Properties predicted by machine learning for possibly hypothetical materials:

Compound  Symmetry  Functional  Estimated band gap with SOC [eV]
HfBe3Ni6W2  P4  ML-r2SCAN  0.00
tetragonal PtCuP  I4₁/amd, No. 141  ML-HSE06  0.02
rhombohedral Sn₄As₃  R3̄m, No. 166  ML-HSE06  0.00
monoclinic K₉Na₃Y₁₂Te₄S₃₂  C2/c, No. 15  ML-HSE06  2.60